Calculated results with some random noise added

| compound | symmetry | system | method | result |
|---|---|---|---|---|
| m-HfO2 | - | Y occupying one Hf site paired with one Ti atom in place of a host Hf atom at nearest-neighbour distance | approximate HSE06 | stabilization energy of the pair in Ti_Hf(0) + Y_Hf(0) → Ti_Hf–Y_Hf(0) 0.07 eV |
| β-Ga2O3 | C2/m | Be at a site normally held by Ga next to a vacant O site | approximate HSE06 | binding energy (positive if they attract) (Be_Ga(-1) + v_O(+2) → Be_Ga–v_O(+1)) 2.11 eV |